* Hg0.5625Zn0.4375S/AlP0.5625Sb0.4375 heterojunction, pseudomorphic on InP(001): ML-HSE06 + spin-orbit coupling (remark: this method failed a lab check) conduction band offset of AlP0.5625Sb0.4375 with respect to Hg0.5625Zn0.4375S 0.91 eV
* In0.75Ga0.25P/AlAs0.5Sb0.5 heterojunction, pseudomorphic on InP0.875Sb0.125(001): ML-HSE06 + spin-orbit coupling (remark: this method failed a lab check) conduction band offset of AlAs0.5Sb0.5 with respect to In0.75Ga0.25P 0.59 eV
* Si0.78125Ge0.21875/Si0.8125Ge0.1875 heterojunction, pseudomorphic on Si0.875Ge0.125(001): ML-HSE06 + spin-orbit coupling (remark: this method failed a lab check) conduction band offset of Si0.8125Ge0.1875 with respect to Si0.78125Ge0.21875 -0.01 eV
* Zn0.375Cd0.625Se/Hg0.125Zn0.5625Cd0.3125Se heterojunction, pseudomorphic on In0.75Ga0.25As(001): ML-HSE06 + spin-orbit coupling (remark: this method failed a lab check) conduction band offset of Hg0.125Zn0.5625Cd0.3125Se with respect to Zn0.375Cd0.625Se -0.06 eV
* In0.625Ga0.375Sb/In0.25Al0.75As0.25Sb0.75 on InAs(001): ML-HSE06 + spin-orbit coupling (remark: this method failed a lab check) conduction band offset of In0.25Al0.75As0.25Sb0.75 with respect to In0.625Ga0.375Sb 0.58 eV
* Al0.3125Ga0.6875Sb/In0.3125Ga0.6875As0.9375P0.0625 heterojunction, pseudomorphic on GaSb(001): ML-HSE06 + spin-orbit coupling (remark: this method failed a lab check) conduction band offset of In0.3125Ga0.6875As0.9375P0.0625 with respect to Al0.3125Ga0.6875Sb -1.07 eV
* In0.125Al0.3125Ga0.5625As/Al0.375Ga0.625As heterojunction, pseudomorphic on Si0.625Ge0.375(110): ML-HSE06 + spin-orbit coupling (remark: this method failed a lab check) conduction band offset of Al0.375Ga0.625As with respect to In0.125Al0.3125Ga0.5625As 0.09 eV
* Zn0.9375Mg0.0625Se/In0.0625Ga0.9375As0.8125P0.1875 heterojunction, pseudomorphic on GaAs(001): ML-HSE06 + spin-orbit coupling (remark: this method failed a lab check) conduction band offset of In0.0625Ga0.9375As0.8125P0.1875 with respect to Zn0.9375Mg0.0625Se -0.09 eV